Rough figures, taken from calculations and perturbed at random

Formula, System, Functional, Remark, Association energy for La_Hf(+1) + Sc_Hf(+1) → La_Hf–Sc_Hf(+2) [eV]
polar orthorhombic HfO2, La on Hf's site next to Sc on Hf's site, approximate HSE06, the host may rearrange around La_Hf–Sc_Hf(+2); the host may rearrange around La_Hf(+1); the host may rearrange around Sc_Hf(+1), 0.81